Estimates, from a fitted model

For each compound: ML-estimated thermal conductivity λ [W/(m K)]; ML-estimated bulk modulus [GPa]; ML-estimated melting point T_m [K]; ML-estimated energy of formation [eV/atom]; ML-estimated characteristic Debye temperature [kelvins]
Na4ZnTeO6 = 2.0 80 1389 -1.79 445
Yb2Co12Hg7 = 12 120 1165 -0.02 230
LiScTe2 = 1.6 36 1469 -1.36 232
PrZr2 = 10 58 1491 -0.07 201
MnFeIn = 7.4 78 1218 -0.01 295
Si0.6Ge2.4N3.71O0.22 (Fd-3m) = 17 230 1687 -0.50 749
Ti0.2014Mn0.8056S2 = 2.5 60 1206 -0.87 354
ZnSiSb2 = 13 59 944 -0.06 280
Yb3Gd4.6Y0.4O12 = 3.2 140 2450 -3.80 389
KHoBr4 = 0.79 15 915 -2.13 134
NbNiSn = 6.7 150 1543 -0.29 322
Cr4Se3 (Pnnm) = 1.9 68 1363 -0.52 290
RhP3S9 = 4.6 17 773 -0.34 226
BaCo2Se4 = 1.3 41 1209 -0.85 206
Sr5Ga2Ge6 = 4.6 49 1220 -0.58 275
Zr0.9Hf0.1O0.56 = 13 170 2318 -2.15 414
Er0.7Y0.3NiSb = 2.8 100 1770 -0.96 327
GdPtSn = 11 110 1939 -1.09 235
Mg0.27Ca0.73F2 = 4.4 80 1425 -4.14 481
Ge2SeS3 = 3.2 16 878 -0.43 201
Na3NdSb2 = 1.6 34 1262 -0.78 241
S6O11Cl2 = 2.6 10 283 -1.04 196
ordered Te0.5S0.5P = 1.9 18 662 -0.10 184
Sc0.8Yb1.2Si2O7 = 4.4 160 2172 -3.51 543